Machine-learning estimates for possibly hypothetical materials (not simulated directly)

We ran ML-r2SCAN on NiPtBi4 [P2/m] and found that its plasma frequency is 5.14 eV.